Estimated by a model fitted to DFT

Formula & Method & Remark & Work of separation [J/m²] \\
\hline
CaCrO$_{4}$(100)/t-ZrO$_{2}$(101) interface & ML-predicted r2SCAN+rVV10 & - & 1.09 \\
Cmcm YGe(001) on R-3m Sb(0001) & ML-predicted r2SCAN+rVV10 & - & 0.82 \\
WC(11$\bar{2}$0)/TbTe(100) interface & ML-predicted r2SCAN+rVV10 & - & 2.07 \\
Pb(111)/PbS(100) interface & ML-predicted r2SCAN+rVV10 & this method failed a lab check: work of separation & 0.58 \\